Surrogate-model predictions

monoclinic Ga2O3, Sr at a site normally held by Ga and Li occupying one Ga site on neighbouring sites / ML-predicted HSE06 (remark: shallow levels aren't counted) / +1/0 ionization level above the VBM: 0.91 eV
diamond-cubic Ge (Fd-3m), interstitial Cu next to interstitial O / ML-HSE06 / binding energy of the complex formed via Cu_i(+1) + O_i(0) → Cu_i–O_i(+1): 0.25 eV
Y2O3 (Ia-3), migration of interstitial Cl, bixbyite, charge -1 / surrogate r2SCAN / kinetic barrier to long-range diffusion: 1.62 eV
wurtzite GaN, nearest-neighbor pair of a Si_Ga substitution and a Sb_Ga substitution / ML-predicted HSE06 (remark: shallow levels aren't counted) / E(+3/+2) − E_VBM: 2.88 eV
HfZrO4 (Pc), Sr in place of one Hf atom beside Fe on the Zr site, an ordered alloy / ML-predicted HSE06 / binding energy of the pair in charge state +1: 0.67 eV
BN (F-43m), one S atom in place of a host N atom paired with an interstitial Cu atom at nearest-neighbour distance / ML-HSE06 (remark: shallow levels aren't counted) / (+1/0) level measured from the valence band maximum: 3.83 eV
zircon-type ZrSiO4, P on Zr's site next to Y on Si's site / surrogate HSE06 / neutral complex dissociation energy: 5.3 eV
α-quartz SiO2 (P3221), Be on the Si sublattice directly beside B on the Si sublattice / surrogate HSE06 / binding energy (positive if they attract) (between neutral defects): 1.76 eV
bixbyite Sc2O3, N_i defect immediately neighbouring the Be-on-Sc substitution / ML-predicted HSE06 / binding energy (positive if they attract) (Be_Sc(0) + N_i(+2) → Be_Sc–N_i(+2)): 2.57 eV
wurtzite BeO, C interstitial in charge state 0 / estimated r2SCAN / energy barrier for diffusion (excluding formation): 2.07 eV
monoclinic ZrO2, Mg_Zr substitutional defect with a single Ba atom replacing Zr as its nearest neighbour / estimated HSE06 (remark: shallow levels aren't counted) / -2/-4 ionization level above the VBM: 2.48 eV
CdTe (F-43m), migration of interstitial beryllium, zinc-blende, charge 0 / estimated r2SCAN / kinetic barrier to long-range diffusion: 0.64 eV
rock-salt MgO, Cl(i) [+3] / ML-estimated HSE06 / migration barrier: 1.69 eV
diamond (C), Cl interstitial beside a Ge atom occupying a C site / ML-HSE06 / binding energy (positive if they attract) (Ge_C(0) + Cl_i(+1) → Ge_C–Cl_i(+1)): 0.12 eV
GeO2 (P3121), interstitial manganese diffusion, α-quartz, charge +3 / surrogate HSE06 / migration enthalpy: 0.35 eV
cubic GaAs, C_As substitution paired with a Cl_i interstitial / estimated HSE06 (remark: shallow levels aren't counted) / location of ε(-1/-2) above the valence band edge: 1.19 eV
monoclinic HfO2, P_O-Be_i complex / surrogate HSE06 (remark: shallow levels aren't counted) / +1/-1 charge-state transition energy above the VBM: 4.68 eV
zinc-blende SiGe, Sb at a site normally held by Si next to Li at an interstitial site, an ordered alloy / ML-estimated HSE06 (remark: shallow levels aren't counted) / ε(+2/0) above the valence band maximum: 0.9 eV
hexagonal La2O3, interstitial Be atom immediately neighbouring one Ti atom in place of a host La atom / ML-estimated HSE06 / defect-pair binding energy for Ti_La(-1) + Be_i(0) → Ti_La–Be_i(-1): 0.45 eV
4H-SiC (P63mc), complex of the Cr_i defect and one As atom in place of a host C atom at nearest-neighbour separation / ML-predicted HSE06 (remark: shallow levels aren't counted) / +2/+1 charge-state transition energy above the VBM: 1.83 eV
α-Al2O3 (R-3c), Li_Al-Ti_Al pair / ML-HSE06 (remark: shallow levels aren't counted) / thermodynamic -1/-2 level above the valence band: 5.17 eV
anatase TiO2, Al on the Ti site paired with an extra, interstitial Li atom / ML-HSE06 (remark: shallow levels aren't counted) / transition level above valence band (+1/0): 0.68 eV
diamond cubic Si (Fd-3m), nearest-neighbor pair of interstitial N and a F_i interstitial / surrogate HSE06 / binding energy evaluated at the conduction band's bottom: 1.47 eV
orthorhombic Si2N2O, Fe_Si-Li_i complex / ML-estimated HSE06 / complex binding energy, Fe_Si(-2) + Li_i(-1) → Fe_Si–Li_i(-3): -0.2 eV
InGaZnO4 (P2/m), Zn vacancy beside Hf in place of one Ga atom, an ordered alloy / ML-predicted HSE06 (remark: shallow levels aren't counted) / transition level below conduction band (+2/+1): 2.4 eV
SnO2 (P42/mnm), interstitial K atom with charge +1, rutile / ML-predicted HSE06 / migration barrier: 0.34 eV
wurtzite ZnO, Ga replacing a Zn atom paired with Y replacing a Zn atom / ML-estimated HSE06 / association energy for Ga_Zn(+1) + Y_Zn(+1) → Ga_Zn–Y_Zn(+2): -0.43 eV
zinc-blende ZnS, Al-on-Zn substitution paired with the Be interstitial at nearest-neighbour distance / ML-predicted HSE06 / neutral-state association energy: 0.21 eV
2H-MoS2 (P63/mmc), N substituting for S paired with Si on the S site / surrogate HSE06 / complex binding energy, N_S(0) + Si_S(0) → N_S–Si_S(0): 0.77 eV
β-Si3N4, one P atom in place of a host Si atom adjacent to substitutional Br on the N site / ML-HSE06 / binding energy of the complex formed via Br_N(0) + P_Si(-3) → Br_N–P_Si(-3): 2.44 eV
CuAu-I ordered InGaAs2, Te substituting for As adjacent to an extra Na atom between lattice sites, an ordered alloy / surrogate HSE06 / binding energy with the Fermi level at mid-gap: -0.34 eV
GaSb (F-43m), Ti substituting Ga and migrating via a Ga vacancy [+1], zinc-blende / ML-estimated r2SCAN / hopping barrier for long-range diffusion: 1.73 eV